Output of a DFT surrogate for known or invented materials (not first-principles results).

According to ML-r²SCAN+rVV10, amorphous Hf64Mo25Si11 oxide (remark: a learned potential made the glass) has a tensile modulus of 101 GPa. According to ML-r²SCAN+rVV10, Si<sub>0.98</sub>W<sub>0.02</sub>O<sub>1.65</sub>N<sub>0.25</sub> glass (remark: a learned potential made the glass) has a tensile modulus of 86 GPa. According to ML-r²SCAN+rVV10, C<sub>44</sub>H<sub>28</sub>Si<sub>28</sub> glass (ρ = 1.798 g/cm³) (remark: a learned potential made the glass) has a tensile modulus of 102 GPa. At the ML-r²SCAN+rVV10 level, SiO<sub>2</sub>–CaO glass (65 mol% SiO<sub>2</sub>, 35 mol% CaO) (remark: a learned potential made the glass) shows a tensile modulus of 68 GPa. According to ML-r²SCAN, non-crystalline Ni<sub>45</sub>Fe<sub>29</sub>Co<sub>11</sub>B<sub>15</sub> (at.%) (remark: a learned potential made the glass; the modulus is about 15% above a fully relaxed glass's) has a tensile modulus of 143 GPa. At the ML-r²SCAN+rVV10 level, SnO<sub>2</sub>–In<sub>2</sub>O<sub>3</sub>–Al<sub>2</sub>O<sub>3</sub> glass (70.1 mol% SnO<sub>2</sub>, 16.2 mol% In<sub>2</sub>O<sub>3</sub>, 13.6 mol% Al<sub>2</sub>O<sub>3</sub>) (remark: a learned potential made the glass) shows a tensile modulus of 130 GPa. According to ML-r²SCAN+rVV10, amorphous Ge36Si21Te43 (remark: a learned potential made the glass) has a tensile modulus of 35.1 GPa. At the ML-r²SCAN+rVV10 level, CaO–TiO<sub>2</sub> glass (86 mol% CaO, 14 mol% TiO<sub>2</sub>) (remark: a learned potential made the glass) shows a tensile modulus of 73 GPa. At the ML-r²SCAN level, W<sub>22</sub>Al<sub>5</sub>Si<sub>57</sub>N<sub>16</sub> glass (at.%) (remark: a learned potential made the glass; the modulus is about 15% above a fully relaxed glass's) shows a tensile modulus of 151 GPa. According to ML-r²SCAN+rVV10, amorphous Hf77B23 oxide (remark: a learned potential made the glass) has a tensile modulus of 133 GPa. According to ML-r²SCAN+rVV10, amorphous Si37Ag19Se44 (remark: a learned potential made the glass) has a tensile modulus of 40.5 GPa. According to ML-r²SCAN+rVV10, TiO<sub>2</sub>–Nb<sub>2</sub>O<sub>5</sub> glass (91.3 mol% TiO<sub>2</sub>, 8.7 mol% Nb<sub>2</sub>O<sub>5</sub>) (remark: a learned potential made the glass) has a tensile modulus of 115 GPa. At the ML-r²SCAN+rVV10 level, ZnO–La<sub>2</sub>O<sub>3</sub> glass (78 mol% ZnO, 22 mol% La<sub>2</sub>O<sub>3</sub>) (remark: a learned potential made the glass) shows a tensile modulus of 79 GPa. At the ML-r²SCAN+rVV10 level, Bi<sub>5</sub>Te<sub>19</sub>Se<sub>76</sub> glass (at.%) (remark: a learned potential made the glass) shows a tensile modulus of 14.5 GPa. At the ML-r²SCAN+rVV10 level, amorphous Sb82Te13S5 (remark: a learned potential made the glass) shows a tensile modulus of 28.9 GPa. According to ML-r²SCAN+rVV10, Ta<sub>2</sub>O<sub>5</sub>–La<sub>2</sub>O<sub>3</sub>–Bi<sub>2</sub>O<sub>3</sub>–ZrO<sub>2</sub> glass (68.5 mol% Ta<sub>2</sub>O<sub>5</sub>, 8.3 mol% La<sub>2</sub>O<sub>3</sub>, 8.3 mol% Bi<sub>2</sub>O<sub>3</sub>, 14.8 mol% ZrO<sub>2</sub>) (remark: a learned potential made the glass) has a tensile modulus of 88 GPa.